- Ag$_{5}$FeF$_{8}$ in I-4, no. 82: ML-DFT (r2SCAN) rigidity modulus 8.8 GPa
- ordered ZrSb$_{0.5}$As$_{0.5}$ in R3m, no. 160: ML-DFT (r2SCAN) rigidity modulus 65 GPa
- Ru4AgGa5 in P4/mmm: ML-DFT (PBEsol) rigidity modulus 77 GPa
- Zr$_{2}$Co$_{2}$Ge in C2/c, no. 15: ML-DFT (r2SCAN) rigidity modulus 56 GPa
- Sr$_{6}$SnGe$_{2}$O$_{12}$ in P-1, no. 2: ML-DFT (r2SCAN) rigidity modulus 52 GPa
- WMoB in P3m1: ML-DFT (PBEsol) rigidity modulus 171 GPa
- Hf$_{19}$Sn$_{5}$N$_{3}$O$_{9}$ in P6$_{3}$/mmc, no. 194: ML-DFT (r2SCAN) rigidity modulus 92 GPa
- Pt2Hf3O10 in C2/m: ML-DFT (r2SCAN) rigidity modulus 86 GPa
- La$_{3}$Ce$_{5}$Pd$_{4}$ in P4/mmm, no. 123: ML-DFT (r2SCAN) rigidity modulus 18.5 GPa
- Ba$_{2}$TcIr$_{6}$H$_{9}$ in P-31m, no. 162: ML-DFT (r2SCAN) rigidity modulus 48.4 GPa
- SrScRhS$_{4}$ in P2$_{1}$/c, no. 14: ML-r²SCAN+rVV10 rigidity modulus 38.5 GPa
- Y$_{3}$UCoB$_{11}$ in R-3m, no. 166: ML-DFT (r2SCAN) rigidity modulus 176 GPa